Machine-learning estimates, not calculations

Pm-3m ZrRh3(110) on R-3m Bi(01-12) by ML-estimated r²SCAN+rVV10 => work of separation 2.96 J/m²
Cu3Au(111)/Si-terminated trimolybdenum silicide (110) by ML-estimated r²SCAN+rVV10 (remark: this method has passed no lab check, and failed one on pairs that react) => work of separation 2.81 J/m²
Pm-3m ScPt3(110) on P-43m Cu3VS4(110) by ML-estimated r²SCAN+rVV10 (remark: this method failed a lab check: work of separation) => work of separation 2.12 J/m²
orthorhombic Pd2B(010) on top of Nowotny–Juza lithium zinc nitride (100) by ML-estimated r²SCAN+rVV10 (remark: this method failed a lab check: work of separation) => work of separation 2.11 J/m²
scandium(0001)/N-terminated ε-TaN-structured tantalum nitride (11−21) by ML-estimated r²SCAN+rVV10 (remark: this method has passed no lab check, and failed one on pairs that react) => work of separation 4.47 J/m²
hexagonal copper(II) sulfide (0001) on top of cubic TiW(100) [bcc (100)] by ML-estimated r²SCAN+rVV10 => work of separation 4.63 J/m²
orthorhombic FeAl6(100) on top of face-centered cubic lead(100) by ML-estimated r²SCAN+rVV10 => work of separation 1.15 J/m²
F-43m CdS(100) on Fm-3m Rb2O(111) by ML-estimated r²SCAN+rVV10 => work of separation 0.88 J/m²
trigonal nickel ditelluride (0001) on top of hexagonal Hf5Ge3(0001) by ML-estimated r²SCAN+rVV10 => work of separation 2.47 J/m²
hexagonal Nb4AlC3(0001) on top of face-centered cubic lead(111) by ML-estimated r²SCAN+rVV10 => work of separation 2.51 J/m²
monoclinic vanadium pentoxide (001) on top of rhombohedral RbTmS2(0001) by ML-estimated r²SCAN+rVV10 => work of separation 0.57 J/m²
P63/mmc Os(0001) on Pm-3m ThRh3(110) by ML-estimated r²SCAN+rVV10 => work of separation 4.67 J/m²
cubic MgAu(100) on top of cubic niobium-tin(100) by ML-estimated r²SCAN+rVV10 => work of separation 2.91 J/m²
P213 CoSi(110) on P-4m2 InGaSb2(112) [zincblende (110)] by ML-estimated r²SCAN+rVV10 (remark: this method failed a lab check: work of separation) => work of separation 1.53 J/m²
orthorhombic lanthanum yttrium oxide (001) on top of chalcopyrite copper aluminum ditelluride (110) by ML-estimated r²SCAN+rVV10 => work of separation 1.55 J/m²
hexagonal titanium(10-11) on top of hexagonal Ti2GaC(0001) by ML-estimated r²SCAN+rVV10 => work of separation 4.2 J/m²
hexagonal molybdenum phosphide (10-11) on top of cubic TaIr3(100) by ML-estimated r²SCAN+rVV10 => work of separation 4.81 J/m²
cubic zirconia(110) on top of tetragonal KAgO(110) by ML-estimated r²SCAN+rVV10 => work of separation 1.34 J/m²
Pm-3m Ni3Si(110) on Fm-3m AgBr(100) by ML-estimated r²SCAN+rVV10 (remark: this method failed a lab check: work of separation) => work of separation 1.63 J/m²
cubic TiRu(100) on top of tetragonal titanium trialuminide (101) by ML-estimated r²SCAN+rVV10 => work of separation 4.57 J/m²
CuAu-I-type platinum manganese (101) on top of cubic silicon(100) by ML-estimated r²SCAN+rVV10 (remark: this method failed a lab check: work of separation) => work of separation 2.82 J/m²
tetragonal TaRu(101) on top of hexagonal Pt2Ge(10-11) by ML-estimated r²SCAN+rVV10 => work of separation 4.1 J/m²
cubic potassium zinc fluoride (100) on top of tetragonal HgCdTe2(001) [zincblende (100)] by ML-estimated r²SCAN+rVV10 => work of separation 0.37 J/m²
tetragonal chromium dioxide (100) on top of Cu3Au-type NbIr3(100) by ML-estimated r²SCAN+rVV10 => work of separation 2.9 J/m²
silica(100) (P41212) on top of cubic potassium zinc fluoride (110) by ML-estimated r²SCAN+rVV10 => work of separation 2.23 J/m²
cubic MgSe2(100) on top of cubic SiC2N4(100) by ML-estimated r²SCAN+rVV10 => work of separation 0.83 J/m²
TiAl(101) on TaN-ended TaN(10−11) (tungsten carbide structure) by ML-estimated r²SCAN+rVV10 (remark: this method has passed no lab check, and failed one on pairs that react) => work of separation 3.82 J/m²
P3221 SiO2(01-11) on P-3m1 Nd2O3(01-11) by ML-estimated r²SCAN+rVV10 => work of separation 2.18 J/m²
rutile-type iridium oxide (110) on top of A15 Nb3Au(111) by ML-estimated r²SCAN+rVV10 => work of separation 4.83 J/m²
face-centered cubic gold(100) on top of A15 trichromium silicide (100) by ML-estimated r²SCAN+rVV10 => work of separation 3.02 J/m²
hexagonal ScAl3C3(0001) on top of hexagonal boron nitride (0001) by ML-estimated r²SCAN+rVV10 => work of separation 0.63 J/m²
orthorhombic Bi2TeO6(010) on top of monoclinic lanthanum niobate (010) by ML-estimated r²SCAN+rVV10 => work of separation 1.66 J/m²